# Properties predicted by machine learning for materials that may not exist (not first-principles results)

| Crystal | Functional | Specific interfacial energy [J/m2] |
|---|---|---|
| YPt₃ deposited on aluminum arsenide (001) | ML-DFT (r2SCAN) | 0.2 |
| AuGa on BeTe(001) | ML-DFT (r2SCAN) | 0.6 |
| PdCu deposited on c-BN (110) | ML-DFT (r2SCAN) | 3.7 |
| AuPb₂ deposited on Cd₂SeTe (001) | ML-DFT (r2SCAN) | 0.3 |